Estimates, from a fitted model

# ML-estimated refractive index; ML-estimated Debye θ [kelvin]; ML-estimated enthalpy of formation [eV/atom]; ML-estimated bulk modulus K [GPa]
Sb2SiZn 3.86 280 -0.06 59
C2ClMgO6Rb3 1.55 289 -2.14 36.2
Cr2K3LiO8 1.77 307 -2.08 29.5
Ba3Er2H2O5 2.02 304 -2.79 80
Pb0.552Cd0.273Mg0.1662Ag0.0087F2 1.67 253 -2.59 65
Pbam TmNi2GaO5 2.07 486 -2.27 174
Ca2Na2O12Se3 1.62 365 -1.77 49.3
GaH2O7Sc3 1.90 562 -2.94 129